| crystal | symmetry | case | functional | remark | result |
|---|---|---|---|---|---|
| O$_6$RhV$_2$ | #136 | - | ML-r²SCAN+U | - | bulk modulus B 259 GPa |
| Cu$_3$LiPt$_5$ | #47 | - | ML-optB86b-vdW | - | predicted bandgap 0.00 eV |
| Ba$_7$Si$_3$ | #12 | - | ML-r²SCAN, quasi-harmonic to first order | - | average linear CTE at 300 K (r2SCAN) 16.9 ×10⁻⁶ K⁻¹ |
| Ni$_{14}$TaZn | #123 | - | ML-r2SCAN meta-GGA | - | formation energy from the elements -0.08 eV per atom |
| a-Sb$_{16}$Se$_{68}$Si$_{16}$ | - | - | ML-r²SCAN+rVV10 | a learned potential made the glass | ρ 4.22 g/cc |
| C$_{10}$H$_8$F$_6$N$_8$O | #9 | - | ML-r²SCAN+rVV10 | - | bulk modulus B 15.9 GPa |
| Ba$_{14}$Bi$_3$K$_7$Pa$_7$S$_{40}$ | #71 | V$_\text{S}$, growth conditions most conducive to defect formation | ML-r²SCAN with HSE06 band edges | further charges may be stable | E$_{form}$ (E$_F$ at midgap) 0.64 eV |
| Ge$_3$Se$_2$Te | #8 | - | ML-r2SCAN meta-GGA | - | isotopically pure average lattice thermal conductivity at 300 K (r2SCAN, BTE) 2.21 W/m-K |
| InO$_6$TaTi | #163 | - | ML-HSE06 hybrid DFT | - | predicted bandgap 4.36 eV |
| AuGaS$_2$ | #9 | Ga$_\text{S}$ | ML-DD-RSH-CAM | further charges may be stable | ε(0/−) − E$_v$ 1.21 eV |
| GeMgO$_{10}$SiSn$_4$Zn | #4 | - | ML-HSE06 hybrid DFT | - | predicted bandgap 2.91 eV |
| Mo$_8$Tl$_3$W | #71 | - | ML-r2SCAN meta-GGA | - | shear modulus G 50 GPa |